Values estimated by a neural network (not simulated directly):

- LiK$_{4}$Br$_{5}$ (Immm, orthorhombic): ML-r2SCAN+rVV10 shifted to the HSE06 gap double refraction at long wavelengths 0.0022
- HfScZnCrN$_{4}$ (Cmcm, orthorhombic): ML-r2SCAN shifted to the HSE06 gap double refraction at long wavelengths 0.207
- Na2CeCl6 (#136): ML-r2SCAN+U shifted to the HSE06 gap double refraction at long wavelengths 0.0173
- Rb$_{5}$ZnMoN$_{15}$ (P2$_{1}$/m, monoclinic): ML-r2SCAN shifted to the HSE06 gap double refraction at long wavelengths 0.157